Surrogate-model predictions

| crystal | theory | remark | work of separation [J/m²] |
|---|---|---|---|
| AgTcO₄(112) (I4₁/a) grown on Ca₃BiN(110) (Pm3̄m) | ML-estimated r2SCAN+rVV10 | - | 1.16 |
| ZrTe₃(001) (P2₁/m) grown on CuAlO₂(011̄2) (R3̄m) | ML-estimated r2SCAN+rVV10 | this method failed a lab check: work of separation | 0.43 |
| Im-3m Mo(100) on F-43m CuI(100) | ML-estimated r2SCAN+rVV10 | this method failed a lab check: work of separation | 1.54 |
| ScS(100) (Fm3̄m) grown on NaCl(100) (Fm3̄m) | ML-estimated r2SCAN+rVV10 | this method failed a lab check: work of separation | 0.2 |
| YGa₂(112̄0) (P6/mmm) grown on PtSi(101) (Pnma) | ML-estimated r2SCAN+rVV10 | - | 2.73 |
| CoGa₃(100) (P4₂/mnm) grown on Xe(100) (Fm3̄m) | ML-estimated r2SCAN+rVV10 | this method failed a lab check: work of separation | 0.22 |
| CuAl(001) (C2/m) grown on SrS₂(001) (I4/mcm) | ML-estimated r2SCAN+rVV10 | this method failed a lab check: work of separation | 1.97 |
| P63/mmc Ti(0001) on P63/mmc Sr(10-11) | ML-estimated r2SCAN+rVV10 | - | 1.81 |
| Co₂AlSi₂(112̄0) (P3̄m1) grown on CaSnO₃(100) (Pnma) | ML-estimated r2SCAN+rVV10 | this method failed a lab check: work of separation | 1.75 |
| VIr₃(111) (Pm3̄m) grown on CeO₂(110) (Fm3̄m) | ML-estimated r2SCAN+rVV10 | this method failed a lab check: work of separation | 1.85 |
| ZnTe(110) (F4̄3m) grown on BaF₂(110) (Fm3̄m) | ML-estimated r2SCAN+rVV10 | - | 0.57 |
| CrB₄(100) (Pnnm) grown on Co₂Al₉(001) (P2₁/c) | ML-estimated r2SCAN+rVV10 | - | 4.68 |
| YSe(100) (Fm3̄m) grown on Zr(0001) (P6₃/mmc) | ML-estimated r2SCAN+rVV10 | - | 1.89 |
| Co₂FeAl(100) (Fm3̄m) grown on Mg(101̄1) (P6₃/mmc) | ML-estimated r2SCAN+rVV10 | - | 3.19 |
| Pm-3m TmMg(110) on Fm-3m Ag(111) | ML-estimated r2SCAN+rVV10 | - | 2.36 |
| VP(101̄0) (P6₃/mmc) grown on AuSn₄(001) (Ccce) | ML-estimated r2SCAN+rVV10 | - | 1.28 |
| P6422 TaSi2(0001) on R-3m SmSI(0001) | ML-estimated r2SCAN+rVV10 | this method failed a lab check: work of separation | 0.77 |
| F-43m TiCoSb(110) on Ama2 Sr2SnS4(100) | ML-estimated r2SCAN+rVV10 | - | 1.12 |
| Bi₂TeO₆(010) (Cmce) grown on CaMoO₄(001) (I4₁/a) | ML-estimated r2SCAN+rVV10 | - | 1.13 |
| GaSb(110) (F4̄3m) grown on SiSe₂(010) (Ibam) | ML-estimated r2SCAN+rVV10 | - | 0.19 |
| Nb₃Sn(110) (Pm3̄n) grown on Ba₃W₂O₉(011̄2) (R3̄c) | ML-estimated r2SCAN+rVV10 | this method failed a lab check: work of separation | 1.59 |
| PtGe(001) (Pnma) grown on C(111) (Fd3̄m) | ML-estimated r2SCAN+rVV10 | this method failed a lab check: work of separation | 3.36 |
| I4/mmm Sr4P2O(101) on P63mc AlN(11-20) | ML-estimated r2SCAN+rVV10 | - | 1.61 |
| Cu(100) (Fm3̄m) grown on MgGeP₂(001) (I4̄2d) | ML-estimated r2SCAN+rVV10 | this method failed a lab check: work of separation | 2.32 |